# Learned estimates of DFT results for known or invented materials (not simulated directly)

At the ML-HSE06 level, KGeTe2 [I-4m2] shows an estimated E_g of 0.00 eV.

According to ML-HSE06, FeInMoO6 [P21] has an estimated E_g of 2.92 eV.

According to ML-HSE06, NH4Zn(HVO4)(H2VO4) [P21/c] has an estimated E_g of 4.73 eV.

According to ML-HSE06, the barium magnesium telluride BaMg3Te4 [R-3m] has an estimated E_g of 1.60 eV.

At the ML-HSE06 level, the palladium titanium oxide Pd2TiO4 [P4/nmm] shows an estimated E_g of 0.98 eV.

At the ML-HSE06 level, the niobium scandium rhodium telluride NbScRh2Te2 [I-42d] shows an estimated E_g of 1.06 eV.

At the ML-HSE06 level, Na2AlInSi2Ge2Sb8 [P-1] shows an estimated E_g of 0.71 eV.

At the ML-HSEsol level, Rb4LiSn8SeI3Br8Cl8 [P1] shows an estimated E_g of 2.83 eV.

At the ML-HSE06 level, KNaTe3PbO12 [Cc] shows an estimated E_g of 2.30 eV.

At the ML-G0W0 with spin-orbit coupling level, Sr3La8Ti3Ge2O8 [P-4] shows an estimated E_g of 0.45 eV.

According to an ML model of an optimally tuned hybrid with spin-orbit coupling, alpha-barium hexafluorozirconate has an estimated E_g of 11.22 eV.

At the ML-HSE06 level, Zn3B2MoO9 [C2/m] shows an estimated E_g of 3.45 eV.